* triclinic HfAl2In2O8 in P-1: ML-GW (G0W0 from r2SCAN) bandgap calculated with spin–orbit coupling (SOC) 4.97 eV